Estimates for ideal, clean interfaces

When TaN(10-11) [P-62m] on a MnIr(112) [P4/mmm] substrate is calculated with ML-predicted r²SCAN+rVV10, the interfacial work of separation is 3.31 J/m².
We ran ML-predicted r²SCAN+rVV10 on Pm-3m SrTl(110) on P6/mmm YSi2(10-10) and found that its interfacial work of separation is 1.49 J/m².
When TaN(10-10) [P-62m] on a ThRh3(111) [Pm-3m] substrate is calculated with ML-predicted r²SCAN+rVV10, the interfacial work of separation is 4.81 J/m².
We ran ML-predicted r²SCAN+rVV10 on CrB4(101) [Pnnm] on a Ni3N(0001) [P6_322] substrate and found that its interfacial work of separation is 4.28 J/m².
We ran ML-predicted r²SCAN+rVV10 on Pnma SrNbO3(010) on Cmcm Sr3Sn2O7(100) (remark: this method failed a lab check: work of separation) and found that its interfacial work of separation is 3 J/m².
When BiGaO3(010) [Pcca] on a Rb2S(111) [Fm-3m] substrate is calculated with ML-predicted r²SCAN+rVV10, the interfacial work of separation is 0.84 J/m².
When TaN(100) [Fm-3m] on a CoO(100) [Fm-3m] substrate is calculated with ML-predicted r²SCAN+rVV10 (remark: this method failed a lab check: work of separation), the interfacial work of separation is 2.27 J/m².
When Amm2 KNbO3(010) on Pnma SrHfO3(001) is calculated with ML-predicted r²SCAN+rVV10, the interfacial work of separation is 2.9 J/m².